Output of a DFT surrogate

trigonal HgSrS₂ (P3m1, No. 156)
functional: ML-DFT-r2SCAN
average LO phonon energy: 25 meV